ilmenite-type calcium stannate (011̄2), from the bulk band edges | ML-HSE06 | ionization energy 6.77 eV
largely disordered TiZn in contact with amorphous Al₂O₃, with 4.5 O/nm² at the interface | ML-r2SCAN (remark: a learned potential made the glass; this method failed a lab check) | effective work function 3.98 eV
Bi(0001)/SnO2-terminated cubic perovskite-structured BaSnO₃(001) interface | ML-r2SCAN+rVV10 (remark: this method failed a lab check) | work of separation 0.65 J/m²
Pt₃₅HgS₃₆ (001) (space group Pmmm, #47), from the bulk band edges | ML-r2SCAN | ionization energy 5.75 eV
Hf₀.₆Ga₀.₄O₁.₈ glass | ML-r2SCAN with HSE06's shift (remark: a learned potential made the glass; this method failed a lab check) | estimated Tauc gap 5.08 eV
Sc2GaO4 (space group C2221) | ML-HSE06, on the structure from r2SCAN | electronic permittivity in HSE06 4.61
SrCaY2Sc4Co4S4 (space group P21/m) | ML-r2SCAN | shear modulus 42.2 GPa
Ga₃ScLu₂O₉ (space group P6₃cm, #185), native oxygen interstitial (Oᵢ) | ML-HSE06 (remark: further charges may be stable) | transition level above valence band (+1/0) 0.95 eV
La3Zr3HfTe2 (space group R-3m) | ML-r2SCAN | energy of formation -0.63 eV/atom
crystalline Ta₃Zn in contact with amorphous ZrO₂ | ML-r2SCAN (remark: a learned potential made the glass) | unrelaxed work of separation 3.61 J/m²
Te₀.₄₇As₀.₂₈Se₀.₂₅ glass | an ML model of a learned potential | density 5.10 g/cm³
CoSi₂ (cobalt disilicide) (space group Fm3̄m, #225), (111) slab | ML-r2SCAN | adsorption energy of O by r2SCAN -0.15 eV
Ti₀.₆₇Hf₀.₂₃La₀.₁O₁.₉₅ glass | ML-r2SCAN (remark: a learned potential made the glass) | static dielectric constant 26.9
amorphous S49Sr32Si10Sc9 oxide | ML-r2SCAN (remark: a learned potential made the glass) | estimated gap with tail states 4.24 eV
Os₂Eu₂B₂C (space group C2/m, #12) | ML-r2SCAN | bulk modulus 97 GPa
ScCuBaTe₃ (space group Cmcm, #63) | ML-HSE06 | estimated band gap 0.85 eV
orthorhombic potassium aluminate, temperature: 300 | ML-r2SCAN | mean lattice thermal conductivity with one isotope of each element at 300 K by the Boltzmann equation in r2SCAN 1.63 W/(m K)
Sn (tin) (space group I4₁/amd, #141), dilute Ni solute | ML-r2SCAN | heat of solution from its element 0.56 eV
MoZnS₄ (space group I4̄, #82), interstitial zinc (Znᵢ) diffusion, ion charge: 1, path: the easiest | ML-r2SCAN on a learned potential's paths | migration barrier 0.68 eV
rhombohedral CaPtF₆(011̄2) covered by rhombohedral Zr₃O(0001) | ML-r2SCAN+rVV10 (remark: this method failed a lab check) | work of separation 6.07 J/m²
KMgN₂H₃ (111) (space group Pnma, #62) | ML-r2SCAN | ionization energy 3.02 eV
BeLi₂GeSe₄ (space group I4̄, #82), interstitial germanium (Geᵢ) diffusion, ion charge: 1, path: the easiest | ML-r2SCAN on a learned potential's paths | migration barrier 0.67 eV
BeInSbS (space group Pca21), (010) surface | ML-r2SCAN+rVV10 | ionization energy 4.99 eV
HgCu₂SiTe₃Se (100) (space group Cm, #8), from the bulk band edges | ML-HSE06 | ionization energy 4.87 eV
Ga₂Nb₂Ta (space group P4/mbm, #127) | ML-r2SCAN | plasma frequency 3.82 eV
Mg4(LaH4)(LaO3)2F (space group P2) | ML-r2SCAN | electronic permittivity 4.13
AlAs0.6875P0.3125/InAs0.3125P0.6875 on In0.3125Al0.6875P(001) | ML-HSE06+SOC (remark: this method failed a lab check) | hole barrier from the first layer into the second -0.66 eV
AgCO2 (space group P21/c) | ML-r2SCAN (remark: without LO-TO splitting) | top optical phonon 1665 cm-1
SnHgAg₂S₄ (space group I4̄, #82), substitutional strontium impurity at the silver site (Sr(Ag)) | ML-r2SCAN with HSE06 band edges (remark: further charges may be stable) | transition level above valence band (+1/0) 1.04 eV
cubic BaSnO₃(100) covered by cubic BaF₂(111), coincidence cell 2 | ML-r2SCAN+rVV10 (remark: this method failed a lab check) | work of separation 0.89 J/m²
Mg₀.₃₃Ga₀.₃Al₀.₂₄Ti₀.₁₃O₁.₄ glass | ML-r2SCAN (remark: a learned potential made the glass) | static dielectric constant 11.6
In₂Ag₅La (space group Pnma, #62) | ML-r2SCAN | energy of formation -0.23 eV/atom